Machine-learning estimates, not calculations

{"compound": "Cmce BaB₂Se₆(001)/Fm3̄m NaCl(100) interface", "method": "ML-r2SCAN+rVV10", "work of separation [J/m²]": 0.19}
{"compound": "Pm3̄m SrMg(100)/P6̄2m SrAs(101̄0) interface", "method": "ML-r2SCAN+rVV10", "remark": "this method failed a lab check: work of separation", "work of separation [J/m²]": 1.23}
{"compound": "P6₃/mmc Be(0001)/I4̄2m Cu₂WS₄(001) interface", "method": "ML-r2SCAN+rVV10", "remark": "this method failed a lab check: work of separation", "work of separation [J/m²]": 0.23}
{"compound": "P4₂/mnm SnO₂(100)/P6₃/mmc GaS(0001) interface", "method": "ML-r2SCAN+rVV10", "work of separation [J/m²]": 0.29}
{"compound": "P2₁/c MoO₂(101̄)/Pm3̄m YPd₃(111) interface", "method": "ML-r2SCAN+rVV10", "work of separation [J/m²]": 2.03}
{"compound": "Fm3̄m TiC(100)/Fm3̄m SnF₃(100) interface", "method": "ML-r2SCAN+rVV10", "remark": "this method failed a lab check: work of separation", "work of separation [J/m²]": 0.7}
{"compound": "I4/mmm MoSi₂(110)/Fm3̄m ZrN(100) interface", "method": "ML-r2SCAN+rVV10", "work of separation [J/m²]": 2.39}
{"compound": "Pm3̄m LaPd₃(111)/P4/nmm TaMoN(001) interface", "method": "ML-r2SCAN+rVV10", "work of separation [J/m²]": 1.9}
{"compound": "R-3m Ba3P2O8(0001) on R-3 La4Ti3O12(0001)", "method": "ML-r2SCAN+rVV10", "work of separation [J/m²]": 1.39}
{"compound": "P6₃/mmc Zr₂InN(0001)/Fm3̄m Cs₂TeBr₆(111) interface", "method": "ML-r2SCAN+rVV10", "remark": "this method failed a lab check: work of separation", "work of separation [J/m²]": 2.04}
{"compound": "Fm3̄m Co₂MnGe(110)/Fm3̄m ScSe(100) interface", "method": "ML-r2SCAN+rVV10", "work of separation [J/m²]": 2.1}
{"compound": "Fm3̄m YSe(100)/Fm3̄m TaN(100) interface", "method": "ML-r2SCAN+rVV10", "work of separation [J/m²]": 1.15}
{"compound": "P6₃/mmc Nb₂GaC(101̄0)/P6̄m2 TaN(101̄0) interface", "method": "ML-r2SCAN+rVV10", "work of separation [J/m²]": 1.92}
{"compound": "Cmcm NiB(111)/F4̄3m ZnSe(110) interface", "method": "ML-r2SCAN+rVV10", "remark": "this method failed a lab check: work of separation", "work of separation [J/m²]": 0.64}
{"compound": "P4₂/nmc Zn₃P₂(100)/Pm3̄m KMgF₃(100) interface", "method": "ML-r2SCAN+rVV10", "work of separation [J/m²]": 0.49}
{"compound": "P6/mmm CoSn(20-21) on Pm-3n Mo3Ge(100)", "method": "ML-r2SCAN+rVV10", "work of separation [J/m²]": 3.51}